Machine-learning estimates, not calculations

Formula & Space group & Case & Functional & Result \\
\hline
ferroelectric orthorhombic HfO2 & - & Te_O-Be_i pair & ML-estimated HSE06 & defect-pair binding energy for Te_O(0) + Be_i(-2) → Te_O–Be_i(-2) 0.86 eV \\
alpha-SnO & - & Mg-on-Sn substitution directly beside the C_i defect & estimated HSE06 & neutral-state association energy 1.91 eV \\
molybdenite (MoS2) & P63/mmc & nearest-neighbor pair of gallium replacing a molybdenum atom and a Be_Mo substitution & estimated HSE06 & energy gain upon Be_Mo(-2) + Ga_Mo(-1) → Be_Mo–Ga_Mo(-3) -0.13 eV \\
4H-SiC & - & iodine substituting for silicon beside a chlorine atom occupying a carbon site & ML-estimated HSE06 & binding energy in the neutral charge state 3.1 eV \\
hexagonal La2O3 & - & Sb at a site normally held by La paired with a single Ge atom replacing La at nearest-neighbour distance & ML-predicted HSE06 & fixed-charge binding energy for Ge_La(+1) + Sb_La(0) → Ge_La–Sb_La(+1) 0.48 eV \\
β-Si3N4 & P63/m & In_Si substitutional defect with Mg occupying one Si site as its nearest neighbour & ML-HSE06 & binding energy (positive if they attract) (between neutral defects) 0.72 eV \\
zinc-blende GaAs & - & W at a site normally held by Ga immediately neighbouring O on the As sublattice & ML-HSE06 & binding energy associated with O_As(+1) + W_Ga(+1) → O_As–W_Ga(+2) 0.81 eV \\
α-Al2O3 & - & single Mg atom replacing Al as a nearest neighbour of the Br-on-O substitution & ML-predicted HSE06 & neutral complex dissociation energy 7.9 eV \\
wurtzite ZnO & - & Y on Zn's site next to Y on Zn's site & ML-HSE06 & reaction energy gain for Y_Zn(+1) + Y_Zn(+1) → Y_Zn–Y_Zn(+2) -0.44 eV \\
zinc-blende BAs & - & interstitial H beside Mg at a B site & estimated HSE06 & binding energy (positive if they attract) (Mg_B(-1) + H_i(-1) → Mg_B–H_i(-2)) -0.27 eV \\
bixbyite Sc2O3 & - & Be_Sc-Si_Sc pair & ML-estimated HSE06 & binding energy for Be_Sc(-1) + Si_Sc(-1) → Be_Sc–Si_Sc(-2) 0.38 eV \\
diamond & - & single Ni interstitial immediately neighbouring As occupying one C site & ML-predicted HSE06 & binding energy (attraction positive) for As_C(0) + Ni_i(-1) → As_C–Ni_i(-1) 2.64 eV \\
fluorite CaF2 & - & As on Ca's site next to F on Ca's site & ML-HSE06 & binding energy (attraction positive) for As_Ca(+3) + F_Ca(+1) → As_Ca–F_Ca(+4) -0.06 eV \\
2H-WSe2 & - & Mo on W's site next to interstitial Li & ML-predicted HSE06 & neutral binding energy -0.12 eV \\
zinc-blende ZnS & - & substitutional Na on the Zn sublattice beside substitutional Ga on the Zn sublattice & estimated HSE06 & pair binding energy at total charge 0 0.54 eV \\
m-ZrO2 & - & La substituting for Zr next to a N interstitial & ML-estimated HSE06 & equilibrium binding energy at the host's own trapped hole's level 0.59 eV \\
zinc-blende BN & - & Ca on B's site next to Sc on B's site & ML-HSE06 & complex binding energy, Ca_B(+1) + Sc_B(0) → Ca_B–Sc_B(+1) 0.91 eV \\
crystalline InGaZnO4, with Ga and Zn ordered in rows & - & P atom occupying an O site beside substitutional P on the In sublattice & surrogate HSE06 & binding energy (positive if they attract) (between neutral defects) 2.37 eV \\
monoclinic Ga2O3 & - & Ti substituting for Ga next to interstitial Cr & ML-estimated HSE06 & binding energy (positive if they attract) (Ti_Ga(0) + Cr_i(0) → Ti_Ga–Cr_i(0)) 0.12 eV \\
Hf0.5Zr0.5O2 in hafnia's polar orthorhombic form, with Hf and Zr in alternate (001) planes & - & iron atom occupying a hafnium site next to indium on the zirconium site & ML-estimated HSE06 & binding energy (attraction positive) for Fe_Hf(0) + In_Zr(-1) → Fe_Hf–In_Zr(-1) 0.15 eV \\
zinc-blende GaP & - & Mg on Ga's site next to O on P's site & ML-HSE06 & binding energy (positive if they attract) (Fermi level at the valence band's top) 1.37 eV \\
wurtzite AlN & - & complex of Mn in place of one Al atom and substitutional Ta on the Al sublattice & ML-estimated HSE06 & neutral binding energy 3.08 eV \\
B1 MgO & - & complex of Na at a Mg site and a Be interstitial & ML-predicted HSE06 & binding energy (positive if they attract) (Na_Mg(-1) + Be_i(0) → Na_Mg–Be_i(-1)) 0.22 eV \\
quartz-type GeO2 & - & nearest-neighbor pair of a Be atom at an interstitial site and I in place of one O atom & estimated HSE06 & stabilization energy of the pair in I_O(0) + Be_i(0) → I_O–Be_i(0) 0.81 eV \\
orthorhombic Si2N2O & - & nearest-neighbor pair of a missing O atom and substitutional Cl on the O sublattice & ML-HSE06 & fixed-charge binding energy for Cl_O(-1) + v_O(0) → Cl_O–v_O(-1) 0.41 eV \\
bixbyite Y2O3 & - & Nb on Y's site next to interstitial Li & ML-HSE06 & association energy for Nb_Y(+2) + Li_i(+1) → Nb_Y–Li_i(+3) -0.23 eV \\
zinc-blende AlAs & F-43m & Sn on Al's site next to a vacancy of Al & estimated HSE06 & complex binding energy for total charge -2 1.15 eV \\
wurtzite GaN & - & Mn_Ga-Sr_Ga complex & estimated HSE06 & binding energy with pair and constituents neutral 1.14 eV \\
alpha-quartz SiO2 & P3221 & complex of Ga in place of one O atom and Sn on the Si site & ML-HSE06 & complex binding energy for total charge -1 1.14 eV \\
anatase (TiO2) & - & vacancy left by a missing Ti atom next to S substituting for O & ML-HSE06 & Fermi-level-dependent binding energy at the conduction band's bottom 0.87 eV \\
diamond-cubic Ge & #227 & vanadium in an interstitial position paired with substitutional Sb & surrogate HSE & binding energy (positive if they attract) (Fermi level at the conduction band's bottom) 0.28 eV \\
zinc-blende InP & - & As_In-O_P complex & ML-estimated HSE06 & fixed-charge binding energy (q = -1) 1.22 eV \\